| Compound | Space group | Theory | Remark | Result |
|---|---|---|---|---|
| amorphous Si0.77Hf0.19Ca0.04O1.734N0.151 | - | ML-r2SCAN with HSE06's shift | a learned potential made the glass; this method failed a lab check | estimated optical band gap (Tauc) 5.62 eV |
| GeO | Pnma | ML-HSE06 with spin-orbit coupling where it matters | - | me* 0.45 mₑ |
| Mg2SeTe | P-4m2 | ML-r2SCAN+rVV10 | - | lattice contribution to the thermal conductivity at 300 K (directional average, single isotope per element, r2SCAN + BTE) 13.6 W/m·K |
| interface of AlGaN (Al fraction 0.8125) with In0.25Al0.625Ga0.125N, (0001) orientation, at the in-plane lattice constant of GaN | - | ML-HSE06+SOC | this method failed a lab check | conduction band step from Al0.8125Ga0.1875N to In0.25Al0.625Ga0.125N -1.05 eV |